Estimates from a network trained on simulations for real and hypothetical materials.

At the ML-HSE level, Li on Ca's site in BaCa2MgSi2O8 (space group P-3) (remark: further charges may be stable) shows a transition level ε(0/1-) measured from the VBM of 0.76 eV.

At the ML-r2SCAN with HSE06 band edges level, Li on Sr's site in SrF2 (space group Fm-3m) (remark: further charges may be stable) shows a transition level ε(0/1-) measured from the VBM of 2.56 eV.